Cu (111)/LiCl (001); ML-r²SCAN+rVV10 (remark: this method failed a lab check); contact angle: 142 degrees
SrNi2Pt (Pmmn, orthorhombic); ML-DFT (r2SCAN); rms Fermi velocity: 3.19 ×10⁵ m/s
LiPdCrO4 (P2/m, monoclinic); ML-r²SCAN+U shifted to the HSE06 gap; onset of direct absorption at 10 per μm: 2.97 eV
ZnCoNiSi2 (I-4m2); ML-DFT (r2SCAN); Poisson ratio: 0.316
Zr2NiPt3Ga2 (P3m1, trigonal); ML-DFT (r2SCAN); mean interband ε2 from 800 to 2500 nm: 23.3
ordered K1.5Rb0.75Na6.75BiTe2 (P-1, triclinic); ML-r²SCAN+rVV10; cohesive energy: 2.13 eV/atom
Sc2RhSi2 (P4/mbm, tetragonal); ML-DFT (r2SCAN); interband ε2 (3 eV): 14.9
Co3Fe3Ir2 (C2/m, monoclinic); ML-DFT (r2SCAN); spin polarisation of current: 43 %